Approximate values from a learned model for real and hypothetical materials:

We ran ML-DFT (r2SCAN) on Pt₂YSi₂ (C2/m) and found that its reflectivity (550 nm) is 46.0 %.

We ran ML-r2SCAN shifted to the HSE06 gap on ZnKBAs₂O₈ (C2/m) and found that its energy at which direct absorption first reaches 1 per micrometre is 5.95 eV.

We ran ML-hybrid DFT (HSE06) on the (010) surface of BaCaZnAsP (Cmc21) (from the bulk band edges) and found that its conduction band minimum below the vacuum level is 1.53 eV.

When AlMo₂Ge₃ (P3₂12) is calculated with ML-DFT (r2SCAN), the single-crystal elastic constant C12 is 92 GPa.

We ran ML-DFT (r2SCAN) on YLi₂CsS₃ (Pnma) and found that its highest lattice vibrational frequency is 447 cm-1.

We ran ML-DFT (r2SCAN) on Co₂CaSr₃As₂N₂ (P4/mmm) and found that its predicted band gap with SOC is 0.00 eV.

When Y₂Al₂Zn₃Si₄Tc (Fm-3m) is calculated with ML-DFT (r2SCAN), the daylight transmission at 10 nm thickness is 19.7 %.

We ran ML-DFT (r2SCAN) on Pt₂SrGe₂ (C2/m) and found that its ε_2 at 1 eV excluding the intraband (Drude) term is 16.9.

When MnCoP₄O₁₂ (P1) is calculated with ML-r2SCAN+U, the splitting between the top valence band and the next same-spin band is 0.058 eV.

We ran ML-DFT (r2SCAN) on Zn₂Ge (P2₁/m) and found that its density of states at the Fermi level with spin-orbit coupling is 0.169 per eV per atom.

We ran ML-DFT (r2SCAN) on Ga₃ScCa₂ (P4/mmm) and found that its hyperbolic bandwidth is 0.000 eV.

When Ra2AuO3 (Cmcm) is calculated with ML-r2SCAN with spin–orbit coupling, the SOC-corrected r2SCAN band gap is 2.04 eV.